crystal, space group, theory, remark, estimated absorption threshold measured from the band-gap energy [eV]
Ba2YSbO6, No. 148, ML-r2SCAN shifted to the HSE06 gap, -, 0.445
BaGe(PO4)2, No. 12, ML-r2SCAN shifted to the HSE06 gap, -, 0.670
Ba2CaY6In6O21, P-421m, ML-r2SCAN shifted to the HSE06 gap, -, 0.376
ZnCd3Sn4F16, C2, ML-r2SCAN+U+rVV10 shifted to the HSE06 gap, -, 0.148
AlOF (aluminum oxyfluoride), No. 14, ML-r2SCAN+U shifted to the HSE06 gap, -, 0.445
delafossite KCeS2, -, ML-r2SCAN+rVV10 shifted to the HSE06 gap, -, 0.046
SrPb2US6, No. 146, ML-r2SCAN+rVV10 shifted to the HSE06 gap, -, 0.186
Tl2BaMn2O6, No. 148, ML-r2SCAN+U+rVV10 shifted to the HSE06 gap, -, 0.303
Ag2TlVCl6, No. 2, ML-r2SCAN+U+rVV10 shifted to the HSE06 gap, -, 0.140
Ca3Ni3(AsO4)4, No. 5, ML-r2SCAN shifted to the HSE06 gap, -, 0.409
GaB4As5, C2, ML-r2SCAN shifted to the HSE06 gap + spin-orbit coupling, -, 1.033
Li2YIn(P2O7)2, No. 1, ML-r2SCAN+U shifted to the HSE06 gap, -, 0.457
BiIn3S6, No. 11, ML-r2SCAN shifted to the HSE06 gap, -, 0.203
CaMn(CO3)2, R-3, ML-r2SCAN shifted to the HSE06 gap, -, 0.174
β-BBO, -, ML-r2SCAN+rVV10 shifted to the HSE06 gap, -, 0.595
AlInCo2S6, P3, ML-r2SCAN+rVV10 shifted to the HSE06 gap, -, 0.249
Zr2Ni2GaAl, No. 122, ML-r2SCAN shifted to the HSE06 gap, -, 0.184
Na4SrSi3S9, No. 155, ML-r2SCAN shifted to the HSE06 gap, -, 0.198
RbHoCo2Cu3F14, No. 14, ML-r2SCAN+U shifted to the HSE06 gap, 4f levels left out, 0.064
Cs4GeSe4, No. 137, ML-r2SCAN+rVV10 shifted to the HSE06 gap, -, 0.207
Rb3SmSb2, No. 187, ML-r2SCAN+rVV10 shifted to the HSE06 gap, 4f levels left out, 0.465
SrMgFe2CuF11, C2/c, ML-r2SCAN+U shifted to the HSE06 gap, -, 0.025
Cs2RaTiMo2O10, No. 2, ML-r2SCAN shifted to the HSE06 gap, -, 0.039
CdGa4P4S, No. 160, ML-r2SCAN shifted to the HSE06 gap, -, 0.175
La3Ni2Ge2Bi3S14, No. 1, ML-r2SCAN shifted to the HSE06 gap, -, 0.128
PtIr2B2H8Cl2, No. 2, ML-r2SCAN+rVV10 shifted to the HSE06 gap, -, 0.175
FeHf4O9, P4/n, ML-r2SCAN shifted to the HSE06 gap, -, 0.509
In3H7S, P3m1, ML-r2SCAN+rVV10 shifted to the HSE06 gap, -, 0.227
Sr24Ti7GeO40, No. 119, ML-r2SCAN shifted to the HSE06 gap, -, 0.340
CsTlSnSeS2, No. 12, ML-r2SCAN+rVV10 shifted to the HSE06 gap, -, 0.227
CsTbHgS3, No. 166, ML-r2SCAN+rVV10 shifted to the HSE06 gap, 4f levels left out, 0.102
Rb3Na2NpO6, No. 12, ML-r2SCAN shifted to the HSE06 gap, -, 0.477